Properties predicted by machine learning for possibly hypothetical materials (not first-principles results)

## Ag3 S1 Se2 Ta1 Te1 in Cm, #8
ML-HSE06 results
electronic permittivity: 5.30

## amorphous Co57Al27Zr16 oxide
ML-r2SCAN results
remark: a learned potential made the glass
static dielectric constant: 14.1

## monolayer TiS3 on Ti2CCl2
ML-r2SCAN+rVV10 results
unrelaxed work of separation: 0.28 J/m²

## Ba2 F3 Mn6 in P-3m1, #164
ML-r2SCAN results
energy of formation: -1.38 eV/atom

## N1 Na5 Si3 in P6_3/mcm, #193, (11-23)-oriented surface
ML-RPBE results
adsorption energy of CO by RPBE: -0.61 eV

## Rh2GeO4 in C2/c, at 300 K
ML-r2SCAN+U results
isotopically pure lattice thermal conductivity: 24.3 W/(m K)

## zirconium nitride bromide (ZrNBr) in P4/nmm, #129, (001)-oriented surface, from the bulk band edges
ML-r2SCAN+rVV10 results
ionization energy: 6.53 eV

## elemental lead (Pb) in I4/mmm, #139, dilute Ru impurity
ML-r2SCAN results
heat of solution from its element: 1.79 eV